# A fitted model's guesses

Calculations on TiRe on GaN(000-1) with ML-DFT (r2SCAN) yield an interface energy of 1.23 J/m².

Calculations on Ti2Cu3 on InAlAs2(110) with ML-DFT (r2SCAN) yield an interface energy of 0.09 J/m².

Calculations on the vanadium disilicide–aluminum arsenide (110) interface with ML-DFT (r2SCAN) yield an interface energy of 1.82 J/m².

With ML-DFT (r2SCAN), we obtain for the chromium monoboride–cadmium sulfide (10-10) interface an interface energy of 2.08 J/m².

Calculations on the zirconium carbide–diamond(110) interface with ML-DFT (r2SCAN) yield an interface energy of 4.44 J/m².

With ML-DFT (r2SCAN), we obtain for TiRh3 on CdS(10-10) an interface energy of 0.50 J/m².

With ML-DFT (r2SCAN), we obtain for Er3Si5 on ZnO(10-10) an interface energy of -3.59 J/m².

Calculations on Mg2Er on 6H-SiC(0001) with ML-DFT (r2SCAN) yield an interface energy of 0.95 J/m².